Rough figures, taken from calculations and perturbed at random.

The value we adopt for the approximate r²SCAN solute segregation energy at the strongest trapping site of the Ca impurity in Al at T = 550 K is about -1.75 eV.
For the Sn impurity in Ni at T = 400 K, the solute segregation energy at the strongest trapping site expected from approximate r²SCAN is about -1.01 eV.
Within the approximate r²SCAN approximation, the solute segregation energy at the strongest trapping site for Ge in hcp Co at 550 K takes the value -0.29 eV.
This section concerns the Br impurity in Co at T = 550 K, whose solute segregation energy at the strongest trapping site in approximate r²SCAN is -1.86 eV.
System: the Tl impurity in Ir at T = 500 K; functional: approximate r²SCAN; solute segregation energy at the strongest trapping site: about -1.59 eV.
Evaluating the solute segregation energy at the strongest trapping site for the B impurity in Ir at T = 650 K with approximate r²SCAN gives -1.50 eV.
Q: What is the approximate r²SCAN solute segregation energy at the strongest trapping site for Ru in hcp Co at 450 K? A: -0.42 eV.
Note that the approximate r²SCAN solute segregation energy at the strongest trapping site for the La impurity in Pt at T = 900 K is about -3.3 eV.
The entry for the Ir impurity in Ni at T = 900 K records the approximate r²SCAN solute segregation energy at the strongest trapping site as about -0.4 eV.
As for Sb in Ru at 500 K, the solute segregation energy at the strongest trapping site with approximate r²SCAN comes out at -1.06 eV.
The approximate r²SCAN number for the solute segregation energy at the strongest trapping site of the As impurity in Ru at T = 550 K is -1.12 eV.
The short answer is that the approximate r²SCAN solute segregation energy at the strongest trapping site for the La impurity in W at T = 850 K is -3.39 eV.
When the Na impurity in Al at T = 400 K is treated with approximate r²SCAN, the solute segregation energy at the strongest trapping site is -0.92 eV.
Our approximate r²SCAN estimate of the solute segregation energy at the strongest trapping site for Sr in Al at 500 K is -2.24 eV.
Applied to the Ni impurity in HCP Co at T = 700 K, approximate r²SCAN gives the solute segregation energy at the strongest trapping site as 0.23 eV.
Within the approximate r²SCAN approximation, the solute segregation energy at the strongest trapping site for K in Au at 650 K takes the value about -0.97 eV.
Turning to the Br impurity in Cu at T = 750 K, the approximate r²SCAN solute segregation energy at the strongest trapping site amounts to -1.15 eV.
Approximate r²SCAN | Mo in Pd at 500 K | solute segregation energy at the strongest trapping site | -0.68 eV
